Surrogate-model predictions

Formula & Space group & System & Method & Remark & Result \\
\hline
monoclinic hafnium oxide & No. 14 & complex formed by a nickel interstitial defect and a fluorine-on-oxygen substitution & ML-estimated HSE & shallow levels aren't counted & transition level ε(0/-) measured from the VBM 5.06 eV \\
α-Al2O3 & R-3c & Sr on Al's site next to interstitial Co & ML-predicted HSE & shallow levels aren't counted & transition level ε(+/0) measured from the VBM 3.82 eV \\